| Crystal | Space group | System | Theory | Remark | Result |
|---|---|---|---|---|---|
| amorphous Mo34Mg32Y21Nb13 oxynitride with 15% N | - | - | ML-r²SCAN+rVV10 | a learned potential made the glass | Young modulus 100 GPa |
| Th2BeSrN4 | No. 63 | - | ML-DFT-r2SCAN | - | shear elastic modulus 57 GPa |
| Ag4CuAl | No. 139 | - | ML-DFT-r2SCAN | - | room-temperature resistivity 4.48 μΩ-cm |
| DyRh3C | Pm-3m | (110) surface | ML-DFT-PBEsol | - | workfunction 3.89 eV |
| glassy W35Ge44Se21 (at.%) | - | - | ML-r²SCAN+rVV10 | a learned potential made the glass | Young modulus 87 GPa |
| Ca5La2Rh3 | Cmc21 | - | ML-DFT-r2SCAN | - | predicted band gap 0.00 eV |
| K5Te3 | No. 1 | (111) facet | an ML model of the study of adsorption in HSE06+D4 (starting from r²SCAN+rVV10's structures) | - | oxygen adsorption energy E_ads at the HSE06-D4 level 1.40 eV |
| crystalline Zr3TiN4 gate electrode on a-HfSiO4, with 2 interfacial O atoms per nm² | - | - | ML-DFT-r2SCAN | a learned potential made the glass | rigid work of separation 2.62 J/m² |
| body-centered tetragonal In | - | dilute Ag solute | ML-DFT-r2SCAN | - | solution energy relative to the elemental solute 0.30 eV |
| RuBaZr2 | No. 123 | - | ML-DFT-r2SCAN | - | predicted band gap 0.00 eV |
| Tl3SbS3 | No. 160 | point defect H_i, at the allowed chemical potentials that minimize its formation energy | ML-r²SCAN+rVV10 with HSE06 band edges | further charges may be stable | defect formation enthalpy with the Fermi energy at midgap 1.07 eV |
| interface of InAlSb (In content 37.5%) with HgCdSe (Hg content 6.25%), pseudomorphic on In0.1875Ga0.8125Sb(001) | - | - | ML-HSE06+SOC | this method failed a lab check | band offset VBM(In0.375Al0.625Sb) − VBM(Hg0.0625Cd0.9375Se) 1.17 eV |
| Ti12Zn5MgO30 | No. 160 | - | ML-DFT-r2SCAN | - | E_form -2.96 eV/atom |
| HfTi3Ir4SnSb3 | P-43m | - | ML-DFT-r2SCAN | - | room-temperature resistivity 115 μΩ-cm |
| MoPt2Si3–Si(111) interface, with B segregation | - | - | ML-r²SCAN with HSE06 band edges | this method failed a lab check | Φ_Bn 0.87 eV |
| Fe(110) on KCl(110) | - | - | ML-r²SCAN+rVV10 with HSE06 band edges | - | Φ_Bn 2.16 eV |